Surrogate-model predictions.

orthorhombic Zr4Sc4V3Sb6 in Immm, #71
functional: ML-r²SCAN
incompressibility: 98 GPa